# Properties predicted by machine learning for real and hypothetical materials (not first-principles results)

When the (001) surface of O2Br (I4/mcm) is calculated with an ML model of the study of adsorption in HSE06 (starting from r²SCAN's structures), the energy of adsorption of CO from the Heyd–Scuseria–Ernzerhof (HSE06) functional is -0.28 eV.

We ran ML-RPBE on a (121) slab of Zr3Fe4B4 (zirconium iron boride) (Immm) and found that its H adsorption energy (RPBE) is -0.87 eV.

When a (02-21) slab of SrCdZnSb2 (strontium cadmium zinc antimonide) (P3m1) is calculated with an ML model of the study of adsorption in HSE06+D4 (starting from r²SCAN's structures), the adsorption energy ΔE_H calculated with HSE06+D4 is 0.62 eV.

When a (001) slab of K2MgP (potassium magnesium phosphide) (P4/nmm) is calculated with ML-r2SCAN meta-GGA, the energy of fluorine adsorption with the regularized-restored SCAN (r²SCAN) functional is -2.34 eV.